Machine-learning estimates, not calculations

## Cmcm ScGe2(021) on P63/mmc BaAgSb(0001)
estimated r²SCAN+rVV10 results
remark: this method failed a lab check: work of separation
interface separation energy: 0.78 J/m2

## Pmmn Cu3Al(001)/Pbam Y4C5(110) interface
estimated r²SCAN+rVV10 results
interface separation energy: 2.08 J/m2

## Fd-3m LiZn(111)/Pmmn Cu3Sn(100) interface
estimated r²SCAN+rVV10 results
interface separation energy: 1.57 J/m2

## P63/m Nb3Se4(10-10)/P-3m1 Li2CeP2(0001) interface
estimated r²SCAN+rVV10 results
remark: this method failed a lab check: work of separation
interface separation energy: 1.04 J/m2